Machine-learning estimates, not calculations

ML-r²SCAN+rVV10 run on R-3m PdCoO2(01-15) on P-6m2 NbN(10-10) finished: separation work = 2.06 J m⁻²
ML-r²SCAN+rVV10 run on I4/mmm TaNi2(110)/Cmcm CaAg(010) interface finished: separation work = 2.38 J m⁻²